# Output of a DFT surrogate for materials that may not exist

Ge0.9375Si0.0625/Ge0.96875Si0.03125 heterojunction on Ge(110) by ML-HSE06+SOC (remark: this method failed a lab check) => conduction band lineup (second layer measured from the first layer) 0.0 eV
Al0.5In0.5As/AlSb heterojunction on InP(001) by ML-HSE06+SOC (remark: this method failed a lab check) => conduction band lineup (second layer measured from the first layer) 0.4 eV
Zn0.125Mg0.875S0.6875Se0.3125/Ga0.4375In0.5625P heterojunction on GaAs(110) by ML-HSE06+SOC (remark: this method failed a lab check) => conduction band lineup (second layer measured from the first layer) -0.3 eV
In0.0625Al0.125Ga0.8125As/In0.0625Al0.9375As0.125P0.875 on GaAs(001) by ML-HSE06+SOC (remark: this method failed a lab check) => conduction band lineup (second layer measured from the first layer) -0.2 eV